Machine-learning estimates, not calculations

When the -1 state of the As interstitial in orthorhombic YF3 is calculated with surrogate r2SCAN, the migration barrier is 0.63 eV.

When Sn on Ge's site next to interstitial Ge in diamond-cubic Ge (Fd-3m) is calculated with ML-HSE06, the pair binding energy for a Fermi level at mid-gap is 0.13 eV.

We ran surrogate HSE06 on the 1NN complex of the Li-on-Cd substitution with the Mg-on-Cd substitution in zinc-blende CdTe and found that its charge-conserving binding energy for Li_Cd(-1) + Mg_Cd(0) → Li_Cd–Mg_Cd(-1) is 0.01 eV.

We ran ML-estimated HSE06 on C on O's site next to a vacancy of In in bixbyite In2O3 and found that its binding energy of the complex formed via C_O(+2) + v_In(0) → C_O–v_In(+2) is 6.47 eV.